Formula  Symmetry  Functional  B_0 [GPa]
monoclinic Ge5H16C5N24O10  Pm, No. 6  ML-r²SCAN+rVV10  29